Values estimated by a neural network for known or invented materials (not simulated directly).

largely disordered Ni3Zr on amorphous ZrO2 with 4.5 O/nm² between them by ML-r2SCAN (remark: a learned potential made the glass; this method failed a lab check) => metal gate effective work function 3.92 eV
Sr₈Si₃PdRh₉Au₄ (space group I4/m, #87) by ML-r2SCAN => formation energy from the elements -0.68 eV/atom
ZrGeTe₄ (space group Cmc2₁, #36), H substituting for Te, at the allowed chemical potentials that minimize its formation energy by ML-r2SCAN+rVV10 with HSE06 band edges (remark: further charges may be stable) => formation energy (E_F = E_g/2) 1.54 eV
CoNiP₄O₁₂ (space group C2/c, #15) by ML-r2SCAN+U => bulk modulus K 71 GPa
Ag₂SrSe₂ (space group I4₁/amd, #141) by ML-G0W0 with spin-orbit coupling => estimated electronic band gap 2.90 eV
a-Si–Sr–Ba–O (24.5 at.% Si, 10.2 at.% Sr, 3 at.% Ba and 62.3 at.% O) by ML-r2SCAN (remark: a learned potential made the glass) => static dielectric constant 7.7
I4̄2m Hf₃GeO₈(001) with a P6₃/mmc PtSb(101̄1) overlayer by ML-r2SCAN+rVV10 (remark: this method failed a lab check) => interfacial work of separation 0.77 J m⁻²
P6̄m2 MoC(101̄0)/Fm3̄m ZrO₂(111) Schottky contact by ML-r2SCAN+rVV10 with HSE06 band edges (remark: this method failed a lab check) => n-type Schottky barrier height 1.81 eV
β-Ga₁.₇₅Al₀.₂₅O₃/β-Al₀.₇₅In₀.₅Ga₀.₇₅O₃ heterojunction, pseudomorphic on β-Al₀.₅Ga₁.₅O₃(010) by an ML model of a dielectric-dependent hybrid + spin-orbit coupling (remark: this method failed a lab check) => conduction band offset E_c(β-Al₀.₇₅In₀.₅Ga₀.₇₅O₃) − E_c(β-Al₀.₂₅Ga₁.₇₅O₃) -0.36 eV
Cu3NbTe4 (space group P-43m), Nb on Cu's site by ML-r2SCAN+rVV10 with HSE06 band edges (remark: further charges may be stable) => transition level ε(+1/0) measured from the VBM 0.58 eV
a-Si–P–Mg–Al–O (19.4 at.% Si, 5.9 at.% P, 4.9 at.% Mg, 4.5 at.% Al and 65.3 at.% O) by ML-r2SCAN with HSE06's shift (remark: a learned potential made the glass; this method failed a lab check) => estimated Tauc gap 7.00 eV
Ag₃Be₆Rb₂CsAs₆ (space group P3̄m1, #164) by ML-r2SCAN => m_h 0.38 m_0
Rh alloyed with Sr (T = 850 K) by ML-r2SCAN => ΔG_seg at grain boundaries -1.80 eV
Ra4CaHf5O15 (space group R-3m), Hf vacancy by ML-r2SCAN with HSE06 band edges (remark: further charges may be stable) => transition level ε(+1/0) measured from the VBM 1.01 eV
Al, isolated La impurity by ML-r2SCAN => ΔH_sol (elemental solute reference) 0.45 eV
Ag₃LaF₆ (space group P2₁/c, #14) by ML-r2SCAN => CBM effective mass 0.58 m_0
pyrite-type SiN₂, O substituting for N by an ML model of the study of a defect (r2SCAN, against HSE06's band edges) (remark: further charges may be stable) => defect formation energy E_f (E_F at midgap, most favorable chemical potentials) 1.68 eV
R3̄ La₄Ti₃O₁₂(011̄2)/P3₁21 Te(101̄0) heterointerface by ML-r2SCAN+rVV10 with HSE06 band edges => valence band offset E_v(La₄Ti₃O₁₂) − E_v(Te) -2.01 eV
LaSc₀.₂₅Ga₀.₇₅O₃/AgNbO₃ heterojunction, pseudomorphic on PbSnO₃(001) by an ML model of a dielectric-dependent hybrid + spin-orbit coupling (remark: this method failed a lab check) => conduction band offset E_c(AgNbO₃) − E_c(LaGa₀.₇₅Sc₀.₂₅O₃) -3.15 eV
CoLi₅O₂S (space group P4/mmm, #123) by ML-r2SCAN and HSE06 => ε(0) 11.7
V₄HfO₆ (space group C2, #5) by ML-r2SCAN+U and HSE06 => ε(0) 11.7
Sr4N2O (space group P42/nmc) by ML-r2SCAN+rVV10 => CBM effective mass 0.32 m_0
Zn₂Cd₂BaSe₅ (space group P4̄m2, #115) by ML-r2SCAN+rVV10 => shear elastic modulus 19.9 GPa
NiAl (space group Cmcm), neutral Ni vacancy, Ni-rich by ML-r2SCAN => formation energy E_f 1.44 eV
ScPb₂NaO₆ (space group R3, #146) by ML-r2SCAN => m_h 5.7 m_0
Zn₂SrMgSe₄ (space group I4̄2m, #121), Te substituting for Sr by ML-HSE06 (remark: further charges may be stable) => transition level ε(+1/0) measured from the VBM 0.65 eV
(100)-oriented Al₇GaP₈ surface (space group F4̄3m, #216) by ML-r2SCAN+rVV10 => IP 5.71 eV
Y₃LaCa₄Se₈ (space group R3̄m, #166) by ML-HSE06 => estimated electronic band gap 0.00 eV
Sn3Nb2O8 (space group R-3m), (01-12) surface, from the bulk band edges by ML-r2SCAN => IP 5.91 eV
Ir(001)/La₂SiO₅(1̄01) (X1 oxyorthosilicate type) interface by ML-r2SCAN+rVV10 with HSE06 band edges => n-type Schottky barrier height 3.43 eV
amorphous Sb88Al12 oxynitride with 40% N by an ML model of a learned potential => ρ_mass 5.04 g/cm3
R3m Ga₃PO₇(112̄0) with a Pnma SrNbO₃(010) overlayer by ML-r2SCAN+rVV10 (remark: this method failed a lab check) => interfacial work of separation 2.62 J m⁻²